Estimated by a model fitted to DFT

formula, functional, remark, work of separation W_sep [J/m^2]
SiO2(110) [I-42d] with a cubic PdCu3(110) overlayer, ML-r2SCAN+rVV10, this method failed a lab check: work of separation, 1.51
F-43m AlP(100) on Pnma Sb2S3(101), ML-r2SCAN+rVV10, -, 0.87
trigonal GeO2(10-11) with a tetragonal FePd(001) overlayer, ML-r2SCAN+rVV10, this method failed a lab check: work of separation, 2.79
tetragonal PbBrF(001) with an orthorhombic SrSi6N8(100) overlayer, ML-r2SCAN+rVV10, -, 0.58
R-3m CaGa2As2(10-14) on P4/nmm BiOCl(001), ML-r2SCAN+rVV10, -, 0.44
hexagonal MoS2(0001) with a TiO2(101) [P42/mnm] overlayer, ML-r2SCAN+rVV10, -, 0.37
hexagonal V2GaC(0001) with an orthorhombic ZrGe(010) overlayer, ML-r2SCAN+rVV10, -, 4.02
C2/m Pt3Si(110) on P-3m1 Ag2F(10-10), ML-r2SCAN+rVV10, -, 2.04
hexagonal Ti2InN(0001) with a cubic Al(111) overlayer, ML-r2SCAN+rVV10, -, 3.72
cubic GaSb(110) with a tetragonal MoB(001) overlayer, ML-r2SCAN+rVV10, this method failed a lab check: work of separation, 1.59
rhombohedral NdAlO3(11-20) with a cubic La2Zr2O7(110) overlayer, ML-r2SCAN+rVV10, -, 1.03
cubic ZrC(100) with a tetragonal TiAl(001) overlayer, ML-r2SCAN+rVV10, -, 3.39
cubic AgI(110) with a rhombohedral Pd20Te7(11-20) overlayer, ML-r2SCAN+rVV10, this method failed a lab check: work of separation, 0.82
orthorhombic Ni3B(010) with a tetragonal W5Si3(110) overlayer, ML-r2SCAN+rVV10, -, 5.56
tetragonal Mo2N(001) with a rhombohedral Y2C(0001) overlayer, ML-r2SCAN+rVV10, -, 2.82
Fd-3m SrPd2(110) on Pm-3m Sc3InN(110), ML-r2SCAN+rVV10, -, 2.6